Calculated results with some random noise added

Calculations on B on C's site next to N on C's site in 3C-SiC (space group F-43m) with approximate DFT-HSE06 yield a (+/0) CTL below the CBM of 1.49 eV.
With approximate DFT-HSE06, we obtain for O_N-Al_Ga in gallium nitride (GaN) an association energy (isolated defects minus complex) for Al_Ga^0 + O_N^+ → (Al_Ga-O_N)^+ of 0.21 eV.
Calculations on Zr_Hf-Sc_Hf in monoclinic hafnium oxide with approximate DFT-HSE06 (remark: the host may rearrange around Sc_Hf(+1)) yield an association energy (isolated defects minus complex) for Sc_Hf^+ + Zr_Hf^0 → (Sc_Hf-Zr_Hf)^+ of -0.04 eV.
With approximate DFT-HSE06, we obtain for v_N-S_N in aluminum nitride (AlN) a (0/−) CTL below the CBM of 0.97 eV.
Calculations on B on Mg's site next to a vacancy of Mg in MgO (space group Fm-3m) with approximate DFT-HSE06 yield a (2+/+) CTL above the VBM of -0.07 eV.
Calculations on F_i-Zr_In in bixbyite indium oxide with approximate DFT-HSE06 (remark: F_i can rearrange into a lower defect) yield an association energy (isolated defects minus complex) for Zr_In^+ + F_i^0 → (Zr_In-F_i)^+ of 0 eV.
Calculations on interstitial O next to interstitial O in monoclinic ZrO2 (space group P21/c) with approximate DFT-HSE06 yield a (2−/4−) CTL below the CBM of 2.5 eV.
With approximate DFT-HSE06, we obtain for Hf_Ge-Hf_Ge in α-quartz germanium dioxide a (+/0) CTL below the CBM of 4.77 eV.
With approximate DFT-HSE06, we obtain for Cr_i diffusion in zinc-blende boron nitride (charge state 0) (remark: At the highest saddle the closed shell isn't the lowest electronic state) a 3D migration barrier of 3.84 eV.
With approximate DFT-HSE06, we obtain for v_O-Sn_Ga in β-gallium oxide (space group C2/m) an association energy (isolated defects minus complex) for Sn_Ga^+ + v_O^0 → (Sn_Ga-v_O)^+ of 1.04 eV.
Calculations on Sc on Hf's site next to Sr on Hf's site in HfZrO4 (space group Pc) (an ordered alloy) with approximate DFT-HSE06 (remark: the host may rearrange around Sc_Hf–Sr_Hf(+1)) yield a (+/0) CTL above the VBM of 1.24 eV.
Calculations on H migration by the interstitial mechanism in Al2O3 (space group R-3c) (corundum, charge -1) with approximate DFT-HSE06 yield a 3D migration barrier of 1.6 eV.
With approximate DFT-HSE06, we obtain for Pt_Si-In_Si in silicon (Si) a (+/0) CTL above the VBM of 0.12 eV.
With approximate DFT-HSE06, we obtain for Ga_Zn-Ga_Zn in zinc oxide (ZnO) an association energy (isolated defects minus complex) for neutral defects of -0.71 eV.
Calculations on S_O-Ge_Si in low quartz (silica) with approximate DFT-HSE06 yield a (+/0) CTL above the VBM of 1.47 eV.
With approximate DFT-HSE06, we obtain for N_i diffusion in bulk 2H-molybdenum disulfide (charge state 0, unpaired electrons: 1) a migration barrier in the (0 0 1) plane of 2.08 eV.